Provenance: each value below was estimated by a machine-learned model emulating the named method, and none was calculated or measured. Some random noise has been added.

For B on Ge's site next to Y on Ge's site in zinc-blende SiGe (F-43m, an ordered alloy), surrogate HSE06 gives the binding energy E_b for neutral pair from neutral constituents (isolated defects minus complex) as 0.7 eV.
Note on an aluminum interstitial defect complexed with a zinc interstitial defect in diamond cubic silicon (Fd-3m, No. 227): pair binding energy (neutral defects, positive if bound) with surrogate HSE06 is 0.7 eV.
This section concerns a vacant site bordered by one Bi and three Te in substitutional positions in Si-I, whose total neutral-cluster binding energy in surrogate HSE06 is 10.15 eV.
This section concerns a vacancy whose nearest neighbours include two Ga in diamond-cubic Ge (Fd-3m) after capturing the Au_i defect, whose attachment energy (one extra neutral interstitial joining a neutral cluster, positive if bound) in surrogate HSE06 is 5.0 eV.
Here the complex binding energy (neutral defects, positive means attraction) for the (Ta_i + Ca_Ge) complex in germanium is given by surrogate HSE06 as 2.4 eV.
The surrogate HSE06 data give the total complex binding energy (summed formation energies of the neutral constituents minus that of the neutral cluster) for a vacancy whose nearest neighbours include one In and two S in diamond-cubic germanium as about 5.5 eV.
The binding energy of the complex (neutral pair from neutral constituents, isolated defects minus complex) obtained with surrogate HSE06 for Fe at an interstitial site neighboring B at an interstitial site in zinc-blende Si₀.₅Ge₀.₅ (chemically ordered alloy) is 2.1 eV.
Note on a substitutional copper impurity at the germanium site paired with a substitutional chromium impurity at the germanium site in zincblende Si0.5Ge0.5 (ordered alloy phase): complex binding energy (positive = bound) for neutral defects with surrogate HSE06 is about 0.6 eV.
Checked the surrogate HSE06 total vacancy-dopant binding energy for the vacancy-dopant cluster SiC2V in Ge (remark: all defects neutral) and got 0.20 eV.
Result for a palladium–zinc defect pair (Pd_i–Zn_Si) in diamond cubic silicon, surrogate HSE06 level, binding energy Eb for neutral defects (> 0 is attractive): 2.06 eV.
Within surrogate HSE06, the total complex binding energy (summed formation energies of the neutral constituents minus that of the neutral cluster) for the Se3SV cluster in elemental silicon (Si) comes to 10.5 eV.
The surrogate HSE06 result for the Eb (neutral pair from neutral constituents, positive if bound) of S on Ge's site next to interstitial Na in zinc-blende SiGe (F-43m, an ordered alloy) is 0.80 eV.
